Predictions of a model fitted to DFT for known or invented materials.

ML-r²SCAN run on WMo4ReC6 (P-62m) finished: resistivity at 300 K = 13.3 μΩ cm
ML-r²SCAN run on BaRh4B4 (P4_2/n) finished: resistivity at 300 K = 67 μΩ cm